Surrogate-model predictions

Q: What does surrogate HSE06 give for Se at a site normally held by S with the Zr-on-W substitution as its nearest neighbour in tungstenite (WS2) in P63/mmc?
A: The binding energy for E_F pinned at the conduction band's bottom is -0.04 eV.

Task: estimate the ML-predicted HSE06 result for S on P's site next to interstitial Li in ZB InP.
Answer: binding energy of the pair in charge state 0 -0.44 eV

Task: estimate the estimated HSE06 result for the Cl_O-Li_Ga pair in β-Ga2O3.
Answer: reaction energy gain for Cl_O(+1) + Li_Ga(-1) → Cl_O–Li_Ga(0) 1.39 eV

Task: estimate the ML-predicted HSE06 result for Ca on La's site next to Se on O's site in rhombohedral LaAlO3.
Answer: binding energy (positive if they attract) (between neutral defects) 1.4 eV